# Output of a DFT surrogate for real and hypothetical materials

Ca5VSnSb6Pd12 (space group I4/mmm) by ML-r²SCAN => B/G 3.1
MnLa2Be9 (space group #140) by ML-r²SCAN => B/G 1.3
Sr8FeIr2Pd4 (space group #198) by ML-r²SCAN => B/G 2.3
Zr8Sn2Sb (space group C2/m) by ML-r²SCAN => B/G 2.8
Hf5TiZn4GaSn5 (space group P31m) by ML-r²SCAN => B/G 1.8
Hf4Os5Al (space group P4/mmm) by ML-r²SCAN => B/G 1.9
K4Hg2PoSe (space group R-3m) by ML-r2SCAN+rVV10 => B/G 1.8
TiGeVO6 (space group #102) by ML-r2SCAN+U => B/G 1.9
Ti3Sb3Mn2 (space group #189) by ML-r²SCAN => B/G 1.6
B10H10N6 (space group P-1) by ML-r2SCAN+rVV10 => B/G 1.8
Ba6Ga12Fe3Ni17Pt (space group P42/mmc) by ML-r²SCAN => B/G 2.7
PtSbS4 (space group #12) by ML-r²SCAN => B/G 2.1
Cu5ZnSi (space group P4/mmm) by ML-r²SCAN => B/G 3.0
BaAmCuTe3 (space group #63) by ML-r2SCAN+rVV10 => B/G 2.4
LaIr2P (space group Cmcm) by ML-r²SCAN => B/G 2.3
Sc7Ga(AsO4)8 (space group #115) by ML-r²SCAN => B/G 2.3